Estimates, from a fitted model

For each compound: ML-estimated lattice constant a [Å]; ML-estimated melting point [K]
cubic Ag4SbH6IN2F6 (Pa-3, #205): 8.56 550
tetragonal Yb2Fe14B (P42/mnm, #136): 8.89 1489
P-43m Sr4Mg4Fe3H22: 6.46 1159
cubic CrGeNi (Fm-3m, #225): 4.492 1306
cubic PtRh3C (Pm-3m, #221): 3.715 1650
cubic HfNi2Pb (Fm-3m, #225): 6.37 1632